Surrogate-model predictions

{"compound": "Si", "system": "F_i-S_Si complex", "method": "surrogate HSE06", "complex binding energy (Fermi level at the valence band maximum, isolated defects minus complex) [eV]": 0.42}